Estimated by a model fitted to DFT

compound, symmetry, case, functional, remark, result
HfO2, Pca21, Mn_i defect and the Ta_Hf substitutional defect side by side, ML-estimated HSE06, shallow levels aren't counted, distance of the -3/-4 level below the conduction band 0.68 eV
wurtzite GaN, -, Cl_N-Fe_Ga pair, surrogate HSE06, -, binding energy (positive if they attract) (between neutral defects) 1.81 eV